# Estimates from a network trained on simulations for known or invented materials (not calculations)

We ran ML-r2SCAN on trigonal PdSnCaF6 (P312) (remark: without LO-TO splitting) and found that its maximum zone-center phonon frequency (no LO-TO splitting) is 457 cm⁻¹.
When monoclinic MoCo2Se6 (C2/m) is calculated with ML-r²SCAN+rVV10 (remark: without LO-TO splitting), the maximum zone-center phonon frequency (no LO-TO splitting) is 314 cm⁻¹.
When Ba2AuAl7 (P4mm) is calculated with ML-r2SCAN (remark: without LO-TO splitting), the maximum zone-center phonon frequency (no LO-TO splitting) is 320 cm⁻¹.
When Li3Si4Ge2N9 (Cmce) is calculated with ML-r2SCAN (remark: without LO-TO splitting), the maximum zone-center phonon frequency (no LO-TO splitting) is 1033 cm⁻¹.
We ran ML-r2SCAN on tetragonal Zn6GeSi2Se12 (I-42m) (remark: without LO-TO splitting) and found that its maximum zone-center phonon frequency (no LO-TO splitting) is 433 cm⁻¹.
When monoclinic MnFeCu2O4 (P2/m) is calculated with ML-r²SCAN+U (remark: without LO-TO splitting), the maximum zone-center phonon frequency (no LO-TO splitting) is 689 cm⁻¹.
When orthorhombic Tb4N2Te3 (Pnna) is calculated with ML-r²SCAN+rVV10 (remark: without LO-TO splitting), the maximum zone-center phonon frequency (no LO-TO splitting) is 649 cm⁻¹.
When triclinic ZnBe4MgSe3S3 (P-1) is calculated with ML-HSEsol (remark: without LO-TO splitting), the maximum zone-center phonon frequency (no LO-TO splitting) is 603 cm⁻¹.